Cu alloyed with Ba (T = 750 K); ML-r²SCAN; free energy of segregation to grain boundaries: -2.28 eV
Pd alloyed with Fe (T = 750 K); ML-r²SCAN; free energy of segregation to grain boundaries: -0.08 eV
Ir alloyed with Pb (T = 850 K); ML-r²SCAN; free energy of segregation to grain boundaries: -1.28 eV
Cr in Ni at 800 K; ML-r²SCAN; free energy of segregation to grain boundaries: -0.18 eV
Ag alloyed with I (T = 400 K); ML-r²SCAN; free energy of segregation to grain boundaries: -0.70 eV
Sr in Ag at 900 K; ML-r²SCAN; free energy of segregation to grain boundaries: -0.83 eV
F in Ta at 450 K; ML-r²SCAN; free energy of segregation to grain boundaries: -1.48 eV
Al alloyed with N (T = 450 K); ML-r²SCAN; free energy of segregation to grain boundaries: -0.39 eV
Al alloyed with Pt (T = 850 K); ML-r²SCAN; free energy of segregation to grain boundaries: -0.55 eV
Pt alloyed with Ti (T = 900 K); ML-r²SCAN; free energy of segregation to grain boundaries: 0.04 eV
Cu alloyed with Br (T = 700 K); ML-r²SCAN; free energy of segregation to grain boundaries: -1.12 eV
Cd in Au at 800 K; ML-r²SCAN; free energy of segregation to grain boundaries: -0.22 eV
Cu alloyed with Rh (T = 650 K); ML-r²SCAN; free energy of segregation to grain boundaries: -0.13 eV
Br in Co at 800 K; ML-r²SCAN; free energy of segregation to grain boundaries: -1.19 eV
Ru alloyed with S (T = 450 K); ML-r²SCAN; free energy of segregation to grain boundaries: -1.70 eV
Au alloyed with Cu (T = 550 K); ML-r²SCAN; free energy of segregation to grain boundaries: -0.15 eV
Ag alloyed with Hg (T = 900 K); ML-r²SCAN; free energy of segregation to grain boundaries: -0.12 eV
Ta alloyed with S (T = 900 K); ML-r²SCAN; free energy of segregation to grain boundaries: -2.29 eV
Ni alloyed with Sr (T = 850 K); ML-r²SCAN; free energy of segregation to grain boundaries: -2.16 eV
Ag alloyed with In (T = 600 K); ML-r²SCAN; free energy of segregation to grain boundaries: -0.12 eV
Ru alloyed with Li (T = 550 K); ML-r²SCAN; free energy of segregation to grain boundaries: -0.51 eV
Ru alloyed with Ir (T = 500 K); ML-r²SCAN; free energy of segregation to grain boundaries: -0.17 eV
Mo alloyed with Tl (T = 500 K); ML-r²SCAN; free energy of segregation to grain boundaries: -1.38 eV
Co alloyed with Se (T = 900 K); ML-r²SCAN; free energy of segregation to grain boundaries: -0.76 eV
Pd alloyed with B (T = 750 K); ML-r²SCAN; free energy of segregation to grain boundaries: -0.31 eV
Y in Cu at 750 K; ML-r²SCAN; free energy of segregation to grain boundaries: -1.42 eV
Au alloyed with Cl (T = 900 K); ML-r²SCAN; free energy of segregation to grain boundaries: -0.50 eV
Pd alloyed with Au (T = 400 K); ML-r²SCAN; free energy of segregation to grain boundaries: -0.18 eV
Ta alloyed with Bi (T = 750 K); ML-r²SCAN; free energy of segregation to grain boundaries: -0.71 eV
Tl in Ni at 750 K; ML-r²SCAN; free energy of segregation to grain boundaries: -0.97 eV
Cu alloyed with Fe (T = 500 K); ML-r²SCAN; free energy of segregation to grain boundaries: -0.15 eV
Al alloyed with S (T = 550 K); ML-r²SCAN; free energy of segregation to grain boundaries: -1.06 eV